Machine-learning estimates, not calculations

Compound & Space group & System & Functional & Remark & Result \\
\hline
BN & F-43m & As at a N site paired with Mg substituting for B & ML-estimated HSE06 & - & stabilization energy of the pair in As_N(+2) + Mg_B(0) → As_N–Mg_B(+2) 2.74 eV \\
zircon, ZrSiO4 & - & N in interstitial configuration in charge state -1 & ML-estimated r2SCAN & - & energy barrier for diffusion (excluding formation) 1.21 eV \\
Si3N4 & - & diffusing Zn interstitials, q = +2, β-phase & estimated r2SCAN & - & kinetic barrier to long-range diffusion 0.06 eV \\
monoclinic HfO2 & - & complex of K substituting for Hf and an extra, interstitial F atom & estimated HSE06 & shallow levels aren't counted & charge transition level (0/-2) below the conduction band minimum 4.43 eV \\
3C-SiC & - & B occupying one C site paired with Pt on the Si sublattice at nearest-neighbour distance & surrogate HSE06 & shallow levels aren't counted & thermodynamic charge transition level (+1/0) from the valence band 0.67 eV \\
rutile SnO2 & P42/mnm & In on Sn's site next to Si on Sn's site & ML-HSE06 & - & neutral-state association energy 0.72 eV \\
wurtzite GaN & - & C on Ga's site next to interstitial Ni & ML-predicted HSE06 & - & binding energy, neutral complex from neutral partners 1.54 eV \\
α-Al2O3 & - & Re on the Al site next to Zr at an Al site & ML-estimated HSE06 & - & binding energy of the neutral pair 1.26 eV \\